Estimated by a model fitted to DFT

- Fddd TiSi2(001) on R-3 SbI3(0001): ML-r2SCAN+rVV10 (remark: this method failed a lab check: work of separation) interface separation energy 0.7 J m-2
- Al(111) (Fm-3m)/Hf3Ge2(100) (P4/mbm) stack: ML-r2SCAN+rVV10 interface separation energy 2.79 J m-2
- Ti5Se4(110) (I4/m)/TiB2(10-11) (P6/mmm) stack: ML-r2SCAN+rVV10 interface separation energy 1.5 J m-2
- Cu3Au(111)/TaB(111) (CrB structure) stack: ML-r2SCAN+rVV10 (remark: this method has passed no lab check, and failed one on pairs that react) work of interfacial separation per unit area 3.42 J m-2
- Fm-3m Cu(100) on Cmme Pb2OClF(010): ML-r2SCAN+rVV10 (remark: this method failed a lab check: work of separation) interface separation energy 0.62 J m-2
- Pt2Ge(10-10) (P-62m)/TiS3(001) (P2_1/m) stack: ML-r2SCAN+rVV10 (remark: this method failed a lab check: work of separation) interface separation energy 0.81 J m-2
- Cs2P3(001) (Fmmm)/TcP3(100) (Pnma) stack: ML-r2SCAN+rVV10 interface separation energy 0.39 J m-2
- Ce(111)/Al-terminated Ta2AlC(0001) (211 MAX structure) stack: ML-r2SCAN+rVV10 (remark: this method has passed no lab check, and failed one on pairs that react) work of interfacial separation per unit area 2.8 J m-2
- P63/mmc V2GaC(10-10) on P-3m1 Ag2F(01-11): ML-r2SCAN+rVV10 interface separation energy 1.85 J m-2
- Hf(0001)/LaInO3(001) (orthorhombic perovskite structure) stack: ML-r2SCAN+rVV10 (remark: this method failed a lab check: a work of adhesion's change between two substrates) work of interfacial separation per unit area 3.93 J m-2
- NiSb(0001) (P6_3/mmc)/PrB6(111) (Pm-3m) stack: ML-r2SCAN+rVV10 interface separation energy 2.45 J m-2
- ScPt(110) (Pm-3m)/BaZnOS(110) (Cmcm) stack: ML-r2SCAN+rVV10 (remark: this method failed a lab check: work of separation) interface separation energy 2.03 J m-2